Calculated results with some random noise added

1. 4H-SiC (space group P63mc), Be on Si's site next to Ti on Si's site: approximate HSE06 pair binding energy (energy cost of separating the pair) for neutral defects -0.28 eV
2. monoclinic HfO2 (space group P21/c), Sc on Hf's site next to interstitial H: approximate HSE06 ε(+/0) − Ev 0.57 eV
3. α-aluminum oxide, native O interstitial paired with Si on the Al site (O_i–Si_Al): approximate HSE06 (remark: the host may rearrange around O_i(+2)) pair binding energy (energy cost of separating the pair) for Fermi energy at the valence band edge -0.56 eV
4. wurtzite gallium(III) nitride (space group No. 186), Si on the Ga site paired with F on the N site (Si_Ga–F_N): approximate HSE06 ε(3+/+) − Ev 2.27 eV